Estimates, from a fitted model

ML-estimated band gap [eV]:
Cs2O8SrTe2: 3.38
B5.97Al0.03P: 3.31
tetragonal Ca2MgO6S (I4/m): 6.55
orthorhombic CeMgS6Sn2 (Pmc2_1): 1.27
GeMnS2: 1.60
Lu0.68Dy0.32VO4: 3.63
orthorhombic InLaOTe2 (Aem2): 1.17
Tb2W3O12: 3.87
As0.25Hg0.75S: 1.95
Ca4DyP7O15: 4.99
Cs1.92Rb0.08HFeF6: 3.90
PBr4.5I0.5: 2.60
Li0.19Ni0.81O: 3.64
CdCl1.9Br0.1: 5.74
CCsSSb: 2.36
AsI6Rb3: 1.90
As3IO4: 3.03
Ca0.99Sr0.01TiO3: 3.34
MgRbSb: 1.00
CuNa2O2: 1.73
Hf2Al6Cd3S16: 2.87
Ga3S6Sc: 2.56
Sc0.2Fe0.8TlS2: 0.98
AlAgAs2S6 (C2): 2.05